| Crystal | Symmetry | System | Theory | Remark | Result |
|---|---|---|---|---|---|
| FeAl2F9 | P-3m1 | (01-11) surface, from the bulk band edges | ML-HSE06 | - | ionization energy 12.1 eV |
| orthorhombic DyW3O9 | Pna2_1 | - | ML-r²SCAN+U | - | plasma energy 2.4 eV |
| sillenite-type Bi12TiO20 | - | titanium on the bismuth site (TiBi), in the growth that favours it most | ML-r²SCAN with HSE06 band edges | further charges may be stable | formation energy (EF = Eg/2) 1.0 eV |
| monoclinic Li2MgSnS4 | C2/c | - | ML-HSE06 | - | optical dielectric constant 5.1 |
| ZrCu12 | I4/mmm | - | ML-r²SCAN | - | plasma energy 4.7 eV |
| Ge19Se54Te27 glass | - | - | ML-r²SCAN+rVV10 | a learned potential made the glass | tensile modulus 15 GPa |
| KTaO3/Ba0.5Pb0.5Zr0.5Sn0.5O3 on YInO3(001) | - | - | an ML model of a dielectric-dependent hybrid + SOC | this method failed a lab check | valence band discontinuity ΔEv (positive if higher in the first layer) -0.5 eV |
| 34.1Ga2O3-45ZnO-20.9Y2O3 glass (mol%) | - | - | ML-r²SCAN+rVV10 | a learned potential made the glass | tensile modulus 103 GPa |
| C10H10N2 | P21 | - | ML-r²SCAN+rVV10 | - | electron band mass 4 mₑ |
| hexagonal La3BeScS7 | P6_3 | lithium dopant on a beryllium site (LiBe) | ML-r²SCAN with HSE06 band edges | further charges may be stable | E(0/+) - E_VBM 0.4 eV |
| tetragonal SrYS2 | P4/nmm | neutral yttrium vacancy (VY), Y-rich | ML-r²SCAN+rVV10 | - | formation energy E_f 1.3 eV |
| orthorhombic CsGa2RuO6 | Cmcm | - | ML-r²SCAN+rVV10 | - | hole effective mass 6 mₑ |
| orthorhombic Sr2In | Pnma | migration of the strontium vacancy, path: the easiest | ML-r²SCAN on a learned potential's paths | - | migration energy ΔEm 0.4 eV |
| orthorhombic ScAlN2 (100) [wurtzite (11-20)]/hexagonal ZnO (11-20) heterojunction | - | - | ML-r²SCAN+rVV10 with HSE06 band edges | - | valence band discontinuity ΔEv (positive if higher in the film) 0.9 eV |
| In0.6875Ga0.3125As0.8125P0.1875/ZnTe heterojunction, strained to AlSb (110) | - | - | ML-HSE06 + SOC | this method failed a lab check | conduction band discontinuity ΔEc (positive if higher in the second layer) 1.6 eV |
| BaTiO3/NaSbO3 heterojunction, strained to PrScO3 (001) | - | - | an ML model of a dielectric-dependent hybrid + SOC | this method failed a lab check | conduction band discontinuity ΔEc (positive if higher in the second layer) -1.2 eV |